Machine-learning estimates, not calculations

Mg(0001)/La₂SiO₅(010) interface; ML-estimated r2SCAN+rVV10 (remark: this method failed a lab check: work of separation); work of separation: 0.85 J/m²
In(001)/InBr(010) interface; ML-estimated r2SCAN+rVV10 (remark: this method failed a lab check: work of separation); work of separation: 0.45 J/m²